Na2UO4 (space group Cmmm, orthorhombic) was studied in ML-r2SCAN meta-GGA, where its electron effective mass m* equals 17.1 m0. Within ML-r2SCAN+D3, glassy P0.21S0.79 (remark: a learned potential made the glass) is found to have a formation energy E_f of -0.16 eV/atom. Within ML-r2SCAN+rVV10, ML PtSe2/Co(0001) is found to have a Wad (unrelaxed) of 1.48 J/m². The (0 1 0) facet of Na2FeIrO6 (space group Cm, monoclinic) was studied in ML-r2SCAN meta-GGA, where its work function Φ equals 5.40 eV. the interface of In0.125Al0.8125Ga0.0625As with AlxGa1−xAs (x = 0.4375) grown on AlAs0.4375Sb0.5625(001) was studied in ML-HSE06 + SOC (remark: this method failed a lab check), where its conduction band offset ΔEc (positive if lower in In0.125Al0.8125Ga0.0625As) equals -0.10 eV. Within ML-r2SCAN meta-GGA, Ca3Al6Zn2Bi4H20O30 (space group C2/c, monoclinic) is found to have a r2SCAN electronic dielectric constant of 3.42. A missing Bi atom (VBi) in La4Bi4S9O3 (space group R3m, rhombohedral) was studied in ML-HSE06 hybrid DFT (remark: further charges may be stable), where its (0/−1) thermodynamic transition level above the valence band edge equals 0.31 eV. A S substitutional on N (SN) in Sr2TaN3 (space group C2/c, monoclinic) was studied in ML-r2SCAN with HSE06 band edges (remark: further charges may be stable), where its (0/−1) thermodynamic transition level above the valence band edge equals 2.93 eV. Sn vacancy (v_{Sn}) diffusion in Sr2Zn3Sn6 (space group Cmcm, orthorhombic) (path: the easiest) was studied in ML-r2SCAN on a learned potential's paths, where its activation barrier for hopping equals 0.48 eV. Within ML-r2SCAN meta-GGA, LaNb3(PO4)6 (space group R3, rhombohedral) is found to have a hole effective mass mp* of 15.1 m0. largely disordered ScV on amorphous Al2O3 was studied in ML-r2SCAN meta-GGA (remark: a learned potential made the glass; this method failed a lab check), where its WF_eff equals 3.32 eV. Within ML-r2SCAN meta-GGA, In2Zr3TiS8 (space group R-3m) is found to have an E_form of -1.44 eV/atom. Within ML-r2SCAN meta-GGA, the (3 2 1) facet of Li2CuPSe4 (space group I-4, tetragonal) is found to have a specific surface energy of 0.36 J/m². Within ML-r2SCAN meta-GGA, BeAs7Br21O7F2 (space group R-3, rhombohedral) (remark: without LO-TO splitting) is found to have a highest phonon wavenumber at q = 0 (without LO–TO splitting) of 960 cm⁻¹. Within ML-r2SCAN+rVV10, Cs2TlCl5 (space group Pnma, orthorhombic) is found to have an E_form of -1.73 eV/atom. ordered RuSb0.5As1.5 (space group Pmm2, orthorhombic) was studied in ML-r2SCAN meta-GGA, where its bulk modulus B0 equals 148 GPa.